Machine-learning estimates, not calculations

A La_B substitution next to a La_B substitution in h-BN (P63/mmc) was studied in surrogate HSE06, where its binding energy of the +1 complex equals 1.36 eV.
Ga occupying one Be site and Na on the Be sublattice side by side in wurtzite BeO was studied in ML-predicted HSE06, where its neutral binding energy equals 7.39 eV.
A complex of the C-on-Mg substitution and a single Fe interstitial at nearest-neighbour separation in MgO (Fm-3m) was studied in ML-predicted HSE06 (remark: shallow levels aren't counted), where its transition level above valence band (+4/+3) equals 2.19 eV.
The Ti_Si-V_Si pair in the -2 charge state in 3C-SiC was studied in estimated r2SCAN, where its long-range migration barrier equals 4.05 eV.
Within estimated HSE06, the complex formed by S on the Se site and interstitial vanadium in 2H-tungsten diselenide (remark: shallow levels aren't counted) is found to have an E(2+/+) - E_VBM of 0.81 eV.
Within ML-r2SCAN, the -1 state of interstitial Al atoms in monoclinic HfO2 is found to have a migration enthalpy of 2.24 eV.
Within surrogate HSE06, a complex of substitutional C on the Zn sublattice and substitutional Nb on the Zn sublattice in wurtzite ZnO (remark: shallow levels aren't counted) is found to have a +4/+3 level relative to the VBM of 1.12 eV.
A nearest-neighbor pair of a Na_i interstitial and strontium on the silicon site in silicon was studied in ML-HSE06, where its binding energy with the Fermi level at mid-gap equals 0.64 eV.